Provenance: each value below was estimated by a machine-learned model emulating the named method, and none was calculated or measured. Some random noise has been added.

According to estimated HSE06, the binding energy (separated minus paired, all defects neutral) for a defect pair in Si with Br on the Si sublattice next to an extra O atom between lattice sites equals about 1.4 eV.
The estimated HSE06 prediction for the defect-defect binding energy of a single Ni interstitial directly beside one N atom in an interstitial position in SiGe (remark: all defects neutral) is about 1.8 eV.
The short answer is that the estimated HSE06 pairwise binding energy for a pair of adjacent defects in SiGe (F-43m) comprising H substituting for Ge and Au substituting for Ge (remark: all defects neutral) is 0.9 eV.
Note on the nearest-neighbour pair of substitutional Li on the Ge site and the Mn-on-Ge substitution in SiGe, ordered as zinc blende (the real alloy is random): pair dissociation energy (energy needed to split the neutral pair into isolated neutral defects) with estimated HSE06 is 0.9 eV.
The entry for Te on a host lattice site and interstitial F on neighbouring sites in Si (Fd-3m) records the estimated HSE06 pair dissociation energy (energy needed to split the neutral pair into isolated neutral defects) as 1.45 eV.
The estimated HSE06 number for the neutral-pair binding energy of the nearest-neighbour configuration of one Ta atom in an interstitial position and Ta at an interstitial site in SiGe, ordered as zinc blende (the real alloy is random) is 0.83 eV.
Going by estimated HSE06, the neutral complex binding energy for the Na-on-Si substitution directly beside the O-on-Si substitution in SiGe, ordered as zinc blende (the real alloy is random) should be 2.1 eV.
Turning to the nearest-neighbour pair of a substitutional Ca atom and substitutional Cd on the Ge site in Ge (Fd-3m) (remark: all defects neutral), the estimated HSE06 pairwise binding energy amounts to about 1.68 eV.
Checked the estimated HSE06 binding energy (neutral pair relative to its separate neutral parts, positive if bound) for Pt at an interstitial site adjacent to the Zn-on-Ge substitution in germanium and got 1.59 eV.
As for a monovacancy with one C and one B substituted in its first shell in Si (Fd-3m) (remark: all defects neutral), the total cluster binding energy with estimated HSE06 comes out at about 1.6 eV.
